Estimates for ideal, clean interfaces

orthorhombic scandium monosilicide (010)/rhombohedral rubidium iodate (11-20) interface
functional: surrogate r2SCAN+rVV10
remark: this method failed a lab check: work of separation
work of separation (WoS): 2.8 J/m²

tetragonal lithium hydroxide (001)/rhombohedral sodium yttrium sulfide (10-14) interface
functional: surrogate r2SCAN+rVV10
work of separation (WoS): 0.5 J/m²

P63mc CdS(0001)A on Pnma SrCaSi(001)
functional: surrogate r2SCAN+rVV10
work of separation (WoS): 1.4 J/m²

cubic TmAu(110)/tetragonal neodymium oxytelluride (103) interface
functional: surrogate r2SCAN+rVV10
remark: this method failed a lab check: work of separation
work of separation (WoS): 1.4 J/m²

cubic platinum(111)/tetragonal yttrium phosphate (110) interface
functional: surrogate r2SCAN+rVV10
remark: this method failed a lab check: work of separation
work of separation (WoS): 0.8 J/m²

hexagonal niobium gallium carbide (0001)/cubic trinickel silicide (111) interface
functional: surrogate r2SCAN+rVV10
work of separation (WoS): 4.9 J/m²

cubic Mo3Al2C(110)/cubic lithium bromide (110) interface
functional: surrogate r2SCAN+rVV10
remark: this method failed a lab check: work of separation
work of separation (WoS): 0.6 J/m²

cubic platinum(100)/rhombohedral molybdenum disulfide (0001) interface
functional: surrogate r2SCAN+rVV10
remark: this method failed a lab check: work of separation
work of separation (WoS): 1.7 J/m²